Estimated by a model fitted to DFT

Pt₃Te₄ (0001)/ScSi (111) junction
functional: ML-r2SCAN+rVV10
work of separation: 0.99 J/m²

KInTe₂ (100)/Sb₂Te₃ (0001) junction
functional: ML-r2SCAN+rVV10
work of separation: 0.24 J/m²

CsH (100)/BaAgP (10-10) junction
functional: ML-r2SCAN+rVV10
work of separation: 0.73 J/m²

Fm-3m RbF(100) on P213 FeSi(100)
functional: ML-r2SCAN+rVV10
work of separation: 0.47 J/m²

FeNi (101)/CoSi (100) junction
functional: ML-r2SCAN+rVV10
work of separation: 4.12 J/m²

Zr (0001)/HfMo₂ (110) junction
functional: ML-r2SCAN+rVV10
work of separation: 4.24 J/m²

C2/m CoGe(100) on P-3m1 SnS2(0001)
functional: ML-r2SCAN+rVV10
remark: this method failed a lab check: work of separation
work of separation: 0.93 J/m²

Mg₂Ge (111)/YI₃ (0001) junction
functional: ML-r2SCAN+rVV10
work of separation: 0.32 J/m²

ThOTe (001)/BaCu₂O₂ (001) junction
functional: ML-r2SCAN+rVV10
work of separation: 0.69 J/m²

W₂C (101)/K₃Sb (0001) junction
functional: ML-r2SCAN+rVV10
remark: this method failed a lab check: work of separation
work of separation: 1.21 J/m²

I41/amd TbPO4(100) on P-3m1 PtS2(0001)
functional: ML-r2SCAN+rVV10
work of separation: 0.38 J/m²

IrGe₄ (0001)/Ta (111) junction
functional: ML-r2SCAN+rVV10
work of separation: 4.27 J/m²

R-3m Ba2PCl(0001) on Pnnm CaCl2(100)
functional: ML-r2SCAN+rVV10
work of separation: 0.44 J/m²

P63/mmc Ti3Al(20-21) on Pnma IrGe(011)
functional: ML-r2SCAN+rVV10
work of separation: 3.85 J/m²

WC (10-11)/HfSi (001) junction
functional: ML-r2SCAN+rVV10
work of separation: 3.7 J/m²

P213 PtAl(100) on F-43m NiMnSb(111)
functional: ML-r2SCAN+rVV10
work of separation: 3.03 J/m²